Estimates, from a fitted model

For each compound: ML-estimated band gap [electron-volts]; ML-estimated Debye temperature [kelvin]
La₀.₆₇Dy₀.₃₃PO₄: 7.85 474
TbYSiW2O11: 4.01 407
Al₂F₃N (Ibam, no. 72): 7.02 791
Cd₁.₈Eu₁.₂PdSb₂Se₈: 0.86 181
As₄Ca₃Mo: 0.81 262
Ag₂Ca₃O₁₄P₄ (P1̄, no. 2): 4.63 416
N₂SeZr₂: 2.52 455
Fe₀.₀₁Ga₀.₉₉BiTeO₆: 3.42 403